Calculated results with some random noise added

formula & space group & system & functional & remark & result \\
\hline
alpha-Al2O3 & R-3c & Zn_Al substitution beside a calcium atom occupying an aluminum site & approximate HSE06 & - & transition level above valence band (-1/-2) 2.13 eV \\
bixbyite Y2O3 & - & first-neighbour pair formed by Si at a site normally held by Y and substitutional Si on the Y site & approximate HSE06 & - & +3/+2 charge-state transition energy above the VBM 0.58 eV \\
wurtzite GaN & P63mc & interstitial H next to interstitial N & approximate HSE06 & - & +2/+1 ionization level above the VBM 0.14 eV \\
low quartz (SiO2) & - & Mg_Si substitutional defect next to C substituting for O & approximate HSE06 & - & 0/-1 level, VBM-referenced 4.68 eV \\
hexagonal La2O3 & - & V_O-V_O pair & approximate HSE06 & - & thermodynamic charge transition level (+2/+1) from the valence band 4.14 eV \\
BN & F-43m & vacant B site in the first coordination shell of the Be-on-B substitution & approximate HSE06 & Be_B–v_B(-3) may not be converged; Be_B–v_B can rearrange into a lower defect & -2/-3 level, VBM-referenced 3.59 eV \\
4H-SiC & - & C_i-O_i complex & approximate HSE06 & - & ε(-1/-2) referenced to the valence band edge 2.59 eV \\
2H-WSe2 & P63/mmc & Re on W's site next to a vacancy of Se & approximate HSE06 & - & transition level above valence band (0/-1) 0.78 eV \\
CuAu-I ordered InGaAs2 & - & S on As's site next to a vacancy of Ga, an ordered alloy & approximate HSE06 & S_As–v_Ga(0) may not be converged & 0/-1 level relative to the VBM -0.35 eV \\
CaF2 & Fm-3m & Y-on-Ca substitution and the H_i defect side by side & approximate HSE06 & the host may rearrange around Y_Ca–H_i(-1); the host may rearrange around Y_Ca–H_i(-2) & position of the -1/-2 level above the VBM 9.36 eV \\
rhombohedral LaAlO3 & R-3c & N at an O site beside N at an O site & approximate HSE06 & - & thermodynamic charge transition level (+3/+2) from the valence band 1.2 eV \\
wurtzite AlN & - & C at a site normally held by N paired with the Y-on-Al substitution at nearest-neighbour distance & approximate HSE06 & - & 0/-1 thermodynamic level (from VBM) 2.2 eV \\
silicon & - & Bi_Si-C_i complex & approximate HSE06 & the host may rearrange around Bi_Si–C_i(0) & position of the +1/0 level above the VBM 1.04 eV \\
β-Si3N4 & - & nearest-neighbour pair of O at an interstitial site and the Mg_Si substitutional defect & approximate HSE06 & Mg_Si–O_i(+1) can rearrange into a lower defect; Mg_Si–O_i(0) can rearrange into a lower defect; Mg_Si–O_i can rearrange into a lower defect & transition level above valence band (+1/0) 0.44 eV \\
wurtzite BeO & - & vacancy left by a missing O atom with interstitial H as its nearest neighbour & approximate HSE06 & the atom fills the vacancy & ε(+3/+1) − E_V 1.09 eV \\
2H-MoS2 & P63/mmc & Cl occupying one S site and a vacancy left by a missing Mo atom side by side & approximate HSE06 & Cl_S–v_Mo(-3) may not be converged & ε(-2/-3) above the valence band maximum 1.49 eV \\